Properties predicted by machine learning (not calculations)

ML-r2SCAN run on CdSe (0001)–HfRh interface finished: specific interface energy γi = 0.0 J m-2
ML-r2SCAN run on orthorhombic N8 Si5 Yb2 (010) [Pmn21, No. 31], from the bulk band edges finished: VBM depth below vacuum = 3.6 eV
ML-r²SCAN+rVV10 with HSE06 band edges run on MoSe2 monolayer in contact with ZrSiS (remark: this method failed a lab check) finished: n-SBH = 1.1 eV
ML-r²SCAN with HSE06 band edges run on ZnTe (110)–Sc interface (remark: this method failed a lab check) finished: n-SBH = 0.7 eV